Estimated by a model fitted to DFT

R-3m NaScO2(10-14) on F-43m Li2AgSb(100) by ML-predicted r2SCAN+rVV10 => ideal work of separation (W$_{sep}$) 0.9 J/m²
molybdenum monoboride (110)/iron(110) interface by ML-predicted r2SCAN+rVV10 (remark: this method has passed no lab check, and failed one on pairs that react) => separation work 4.38 J/m²
Pm-3m SrTiO3(110) on P213 ZrOS(110) by ML-predicted r2SCAN+rVV10 => ideal work of separation (W$_{sep}$) 1.65 J/m²
tetragonal NbIr(101) grown on titanium disilicide (010) (Cmcm) by ML-predicted r2SCAN+rVV10 => ideal work of separation (W$_{sep}$) 4.48 J/m²
cubic LiZn(110) grown on cubic HoRh(110) by ML-predicted r2SCAN+rVV10 => ideal work of separation (W$_{sep}$) 2.22 J/m²
C2/c Cu6Sn5(100) on P21/m NbSe3(001) by ML-predicted r2SCAN+rVV10 => ideal work of separation (W$_{sep}$) 0.82 J/m²
P4/mmm TiAlN2(110) [rock salt (100)] on Pmmn CuTe(001) by ML-predicted r2SCAN+rVV10 => ideal work of separation (W$_{sep}$) 0.69 J/m²
hexagonal copper(II) sulfide (0001) grown on tetragonal copper aluminum disulfide (110) by ML-predicted r2SCAN+rVV10 (remark: this method failed a lab check: work of separation) => ideal work of separation (W$_{sep}$) 0.84 J/m²